# Estimates from a network trained on simulations for real and hypothetical materials (not first-principles results)

tetragonal BaCu2O2(100)/monoclinic Lu2WO6(100) interface | ML-r2SCAN+rVV10 with HSE06 band edges | valence-band offset (BaCu2O2 minus Lu2WO6): 2.69 eV
rhombohedral NdAlO3(10-11)/tetragonal ZnGeAs2(110) interface | ML-r2SCAN+rVV10 with HSE06 band edges (remark: 4f levels left out) | valence-band offset (NdAlO3 minus ZnGeAs2): -3.81 eV
P-3m1 Ho2O2Se(01-11) on Fm-3m YN(100) | ML-r2SCAN+rVV10 with HSE06 band edges (remark: 4f levels left out) | valence-band offset (Ho2O2Se minus YN): -0.60 eV
I4/mmm Ca4Sb2O(001) on I-4 ZnGa2Te4(100) | ML-r2SCAN+rVV10 with HSE06 band edges | valence-band offset (Ca4Sb2O minus ZnGa2Te4): 1.09 eV
orthorhombic Ag2O3(010)/cubic GeTe(111) interface | ML-r2SCAN+rVV10 with HSE06 band edges | valence-band offset (Ag2O3 minus GeTe): -1.69 eV
cubic BP(110)/rhombohedral RbErS2(10-14) interface | ML-r2SCAN+rVV10 with HSE06 band edges (remark: 4f levels left out) | valence-band offset (BP minus RbErS2): 0.77 eV
cubic SrZrO3(110)/tetragonal CuInS2(101) interface | ML-r2SCAN+rVV10 with HSE06 band edges | valence-band offset (SrZrO3 minus CuInS2): -2.26 eV
Pa-3 PtAs2(100) on R-3m RbPrO2(10-14) | ML-r2SCAN+rVV10 with HSE06 band edges (remark: 4f levels left out) | valence-band offset (PtAs2 minus RbPrO2): 1.79 eV
trigonal SnS2(0001)/cubic Si(110) interface, lattice match 2 | ML-r2SCAN+rVV10 with HSE06 band edges | valence-band offset (SnS2 minus Si): -0.87 eV
monoclinic Al2O3(100)/rhombohedral SbI3(0001) interface | ML-r2SCAN+rVV10 with HSE06 band edges | valence-band offset (Al2O3 minus SbI3): -1.66 eV
I-42m NiSi3P4(102) on Pn-3m Cu2O(110) | ML-r2SCAN+rVV10 with HSE06 band edges | valence-band offset (NiSi3P4 minus Cu2O): 0.66 eV
I-42d CdSiAs2(101) on Pm-3m BaSnO3(100) | ML-r2SCAN+rVV10 with HSE06 band edges | valence-band offset (CdSiAs2 minus BaSnO3): 2.15 eV
rhombohedral Ge4As2Te7(0001)/chalcopyrite CuBS2(101) interface | ML-r2SCAN+rVV10 with HSE06 band edges | valence-band offset (Ge4As2Te7 minus CuBS2): 0.72 eV
kesterite Cu2ZnSnS4(100)/cubic Cs2SnCl6(111) interface | ML-r2SCAN+rVV10 with HSE06 band edges | valence-band offset (Cu2ZnSnS4 minus Cs2SnCl6): 1.52 eV
rhombohedral RbNdSe2(0001)/cubic CsPbCl3(100) interface | ML-r2SCAN+rVV10 with HSE06 band edges (remark: 4f levels left out) | valence-band offset (RbNdSe2 minus CsPbCl3): 1.02 eV
loellingite FeAs2(010)/α-SeO2(100) interface | ML-r2SCAN+rVV10 with HSE06 band edges | valence-band offset (FeAs2 minus SeO2): 2.52 eV
orthorhombic Sr3GeO(100)/monoclinic Cu2SiS3(010) interface | ML-r2SCAN+rVV10 with HSE06 band edges | valence-band offset (Sr3GeO minus Cu2SiS3): 1.41 eV
hexagonal CdS(11-20)/tetragonal CuGaS2(110) interface | ML-r2SCAN+rVV10 with HSE06 band edges | valence-band offset (CdS minus CuGaS2): -0.95 eV
orthorhombic KO(010)/cubic SnTe(110) interface | ML-r2SCAN+rVV10 with HSE06 band edges | valence-band offset (KO minus SnTe): -0.78 eV
cubic ZrOS(100)/orthorhombic PbZrO3(011) interface | ML-r2SCAN+rVV10 with HSE06 band edges | valence-band offset (ZrOS minus PbZrO3): 0.44 eV
trigonal CaO2H2(0001)/monoclinic Sc2Si2O7(010) interface | ML-r2SCAN+rVV10 with HSE06 band edges | valence-band offset (CaO2H2 minus Sc2Si2O7): -0.81 eV
pyrochlore Ca2Ta2O7(100)/tetragonal AlInP2(100) [zincblende (110)] interface | ML-r2SCAN+rVV10 with HSE06 band edges | valence-band offset (Ca2Ta2O7 minus AlInP2): -1.19 eV
c-BN(100)/tetragonal Bi2OS2(001) interface | ML-r2SCAN+rVV10 with HSE06 band edges | valence-band offset (BN minus Bi2OS2): -0.46 eV
trigonal SnSe2(0001)/orthorhombic Sb2Se3(100) interface | ML-r2SCAN+rVV10 with HSE06 band edges | valence-band offset (SnSe2 minus Sb2Se3): -0.80 eV